Estimates from a network trained on simulations:

Within ML-DFT-r2SCAN, LaAg3Ni2 (space group P6/mmm) is found to have a ħω_p (r²SCAN) of 3.75 eV.
Within ML-DFT-r2SCAN, Bi1 Cs3 O8 V2 (space group #164) is found to have an estimated bandgap of 3.72 eV.
Within ML-r2SCAN with HSE06's shift, Si0.34Zn0.29In0.22Sn0.15O1.6 glass (remark: a learned potential made the glass; this method failed a lab check) is found to have an estimated Eg (Tauc) of 3.22 eV.
Within ML-DFT-r2SCAN, Fe at infinite dilution in platinum is found to have a solution energy E_sol (elemental solute reference) of -1.36 eV.